# Properties predicted by machine learning for real and hypothetical materials

[ML-HSE06 hybrid DFT] RbPbVSe4 (space group P21/m): predicted E_gap = 1.93 eV
[ML-r²SCAN+rVV10 with HSE06 band edges] monolayer PtS2 on Ni(111) (remark: this method failed a lab check): Φ_Bn = 1.24 eV
[ML-r²SCAN+U] SrCoSbO5 (space group No. 15): formation energy = -2.00 eV per atom
[ML-HSE06 hybrid DFT] SrAcMgAsO6 (space group No. 131): total (electronic + ionic) dielectric constant = 20.1
[ML-HSE06 + SOC] interface of InAlN (In fraction 0.0625) with In0.0625Al0.6875Ga0.25N, (10−10) orientation, at the in-plane lattice constant of AlN (remark: this method failed a lab check): barrier height for electrons going from In0.0625Al0.9375N to In0.0625Al0.6875Ga0.25N = -0.34 eV
[ML-r2SCAN meta-GGA] ScNi2B2C (space group No. 36): ρ(300 K) = 40.1 uOhm cm
[ML-r²SCAN+rVV10] BaMg2P2(10-11) on top of KNdTe2(0001) (remark: this method failed a lab check): W_sep = 0.44 J m⁻²
[ML-r²SCAN+rVV10 with HSE06 band edges] monolayer WSe2 on NiTe2 (remark: this method failed a lab check): Φ_Bn = 1.06 eV
[ML-r²SCAN with HSE06 band edges] interface between VNi3 and silicon(111) (remark: this method failed a lab check): Φ_Bn = 0.57 eV
[ML-DFT (PBEsol)] LiMgTi2CrC2O3 (space group No. 160): ρ(300 K) = 58 uOhm cm
[ML-r2SCAN meta-GGA] Zn2PN3 (space group No. 36), N–P exchange defect, charge: 0: formation energy of a pair of neighbouring anti-site defects = 8.70 eV
[ML-r2SCAN meta-GGA] interface between Ti3Cu4 and cadmium selenide (0001): interface energy E_int = -0.51 J m⁻²